Estimated by a model fitted to DFT

Crystal, Theory, Remark, W_sep [J m-2]
Pd2Si(11-21) on a SrAg5(10-10) substrate, ML-r²SCAN+rVV10, -, 2.29
β-W(110) on a PtAl(100) substrate, ML-r²SCAN+rVV10, -, 4.02
Zr3Ge(100) on a NbPd3(001) substrate, ML-r²SCAN+rVV10, -, 4.03
V3B4(001) on a TiAl3(001) substrate, ML-r²SCAN+rVV10, -, 4.21
PdCoO2(01-15) on a LiTl(111) substrate, ML-r²SCAN+rVV10, -, 2.62
PrN(100) on a BiOF(001) substrate, ML-r²SCAN+rVV10, -, 1.13
Mo2N(001) on a CuAl(001) substrate, ML-r²SCAN+rVV10, -, 2.78
SiTe2(01-11) on an YB4(100) substrate, ML-r²SCAN+rVV10, -, 1.75
ZrSi2(001) on a Ba2Nb5O9(001) substrate, ML-r²SCAN+rVV10, -, 1.29
FeAl3Si2(100) on an Ag3Sn(021) substrate, ML-r²SCAN+rVV10, -, 1.8
Mg2Ge(110) on an InGaP2(100) [zincblende (110)] substrate, ML-r²SCAN+rVV10, -, 1.04
MgCu2(111) on a CaCd2Sb2(10-11) substrate, ML-r²SCAN+rVV10, this method failed a lab check: work of separation, 1.53
Pd(100) on a Sr2In2O5(100) substrate, ML-r²SCAN+rVV10, this method failed a lab check: work of separation, 1.82
ZrRh3(110) on a NaYS2(10-14) substrate, ML-r²SCAN+rVV10, this method failed a lab check: work of separation, 2.03
WTe2(001) on a Cu2CdSnTe4(101) substrate, ML-r²SCAN+rVV10, this method failed a lab check: work of separation, 0.26
Ti(0001) on an In4Te3(010) substrate, ML-r²SCAN+rVV10, this method failed a lab check: work of separation, 1.76
P63/mmc Tm(0001) on P63/mmc Cd(10-11), ML-r²SCAN+rVV10, -, 2.31
V(110) on a LiPd(10-11) substrate, ML-r²SCAN+rVV10, -, 3.25
LuVO4(110) on a ZnSiN2(100) substrate, ML-r²SCAN+rVV10, -, 1.24
Bi(01-12) on a LaZn5(10-10) substrate, ML-r²SCAN+rVV10, -, 1.69
CdBr2(0001) on a NdOBr(001) substrate, ML-r²SCAN+rVV10, -, 0.2
Fd-3m C(100) on F-43m CdS(110), ML-r²SCAN+rVV10, -, 2.22
Cmcm Zr3AlN(001) on Cccm SrGa2Te4(010), ML-r²SCAN+rVV10, this method failed a lab check: work of separation, 1.49
BiTi8O7(010) on a Li(100) substrate, ML-r²SCAN+rVV10, -, 1.35
K3OI(100) on a PdSe2(001) substrate, ML-r²SCAN+rVV10, -, 0.76
RuAl(100) on a CdSnP2(110) substrate, ML-r²SCAN+rVV10, this method failed a lab check: work of separation, 4.23
PrHg(110) on a CuInS2(110) substrate, ML-r²SCAN+rVV10, this method failed a lab check: work of separation, 1.87
W2C(101) on a V3Sb(111) substrate, ML-r²SCAN+rVV10, -, 5.36
SrSn2As2(0001) on a tetragonal BaTiO3(110) substrate, ML-r²SCAN+rVV10, this method failed a lab check: work of separation, 0.37
Zn(0001) on a LaSb(100) substrate, ML-r²SCAN+rVV10, -, 1.05
NbC(100) on a ZrNi3(10-10) substrate, ML-r²SCAN+rVV10, -, 3.14
TiN(100) on a Ba5Sb4(100) substrate, ML-r²SCAN+rVV10, this method failed a lab check: work of separation, 0.79